These calculated values have been blurred a little, so none is exact

approximate DFT-HSE06 run on monoclinic HfO2 (space group P21/c, No. 14), Hf-site Mg neighboring Hf-site Ta finished: transition level above valence band (-2/-3) = 6.09 eV